Surrogate-model predictions

When the Ir3Ge7(100) (Im-3m)/Y3Ge5(001) (Fdd2) interface is calculated with surrogate r2SCAN+rVV10, the work of separation is 2.03 J/m².
We ran surrogate r2SCAN+rVV10 on Pm-3m YAg(110) on Fm-3m Cu(110) and found that its work of separation is 3.16 J/m².
We ran surrogate r2SCAN+rVV10 on the Ti3B4(001) (Immm)/PtS(110) (P4_2/mmc) interface (remark: this method failed a lab check: work of separation) and found that its work of separation is 3.81 J/m².
When Fd-3m Si(100) on Cmc21 HfGeTe4(010) is calculated with surrogate r2SCAN+rVV10, the work of separation is 1.02 J/m².
We ran surrogate r2SCAN+rVV10 on the AlInP2(001) (P-4m2) [zincblende (100)]/SrZrO3(110) (Pm-3m) interface and found that its work of separation is 0.78 J/m².
We ran surrogate r2SCAN+rVV10 on the WB(001) (I4_1/amd)/Ta4N5(001) (I4/m) interface and found that its work of separation is 3.35 J/m².
We ran surrogate r2SCAN+rVV10 on the NbB2(11-20) (P6/mmm)/IrO2(100) (P4_2/mnm) interface and found that its work of separation is 3.59 J/m².
When the Ta6S(10-1) (C2/c)/CuCl(110) (F-43m) interface is calculated with surrogate r2SCAN+rVV10 (remark: this method failed a lab check: work of separation), the work of separation is 2.04 J/m².
We ran surrogate r2SCAN+rVV10 on the MgWO4(010) (P2/c)/GeO2(10-10) (P3_121) interface and found that its work of separation is 1.49 J/m².
We ran surrogate r2SCAN+rVV10 on WSi2(110) with a CuPd(110) overlayer (remark: this method has passed no lab check, and failed one on pairs that react) and found that its work of separation is 3.88 J/m².
We ran surrogate r2SCAN+rVV10 on I-42d CuInS2(110) on Pnma La2TiO5(001) and found that its work of separation is 1.3 J/m².
When the MgB2(10-11) (P6/mmm)/Ti(10-10) (P6_3/mmc) interface is calculated with surrogate r2SCAN+rVV10, the work of separation is 3.94 J/m².
When the ZnTe(110) (F-43m)/NaN3(01-12) (R-3m) interface is calculated with surrogate r2SCAN+rVV10, the work of separation is 0.23 J/m².
We ran surrogate r2SCAN+rVV10 on LaInO3(001) with a Ga(010) overlayer (remark: this method failed a lab check: a work of adhesion's change between two substrates) and found that its work of separation is 1.41 J/m².
We ran surrogate r2SCAN+rVV10 on P-3m1 Ag2F(01-11) on P4/mbm Nb3Si2(111) and found that its work of separation is 2.61 J/m².
We ran surrogate r2SCAN+rVV10 on the ScSi(010) (Cmcm)/Ir4Si5(100) (P2_1/m) interface and found that its work of separation is 2.49 J/m².
We ran surrogate r2SCAN+rVV10 on F-43m SiC(110) on P-3m1 SnS2(0001) and found that its work of separation is 0.86 J/m².
We ran surrogate r2SCAN+rVV10 on the BN(110) (F-43m)/Li2CeN2(0001) (P-3m1) interface and found that its work of separation is 1.11 J/m².
When the HoAs(100) (Fm-3m)/AuZn(100) (Pm-3m) interface is calculated with surrogate r2SCAN+rVV10, the work of separation is 1.68 J/m².
We ran surrogate r2SCAN+rVV10 on P42/mnm CrO2(100) on Fd-3m ZrW2(111) and found that its work of separation is 3.78 J/m².
We ran surrogate r2SCAN+rVV10 on the ZrOS(100) (P2_13)/AgGaS2(101) (I-42d) interface and found that its work of separation is 1.24 J/m².
When the PdGe(111) (Pnma)/NbGe2(10-10) (P6_222) interface is calculated with surrogate r2SCAN+rVV10, the work of separation is 2.56 J/m².
When the PdCoO2(0001) (R-3m)/IrF3(10-14) (R-3c) interface is calculated with surrogate r2SCAN+rVV10 (remark: this method failed a lab check: work of separation), the work of separation is 3.07 J/m².
We ran surrogate r2SCAN+rVV10 on the LaRu2(100) (Fd-3m)/Nb(100) (Im-3m) interface and found that its work of separation is 4.51 J/m².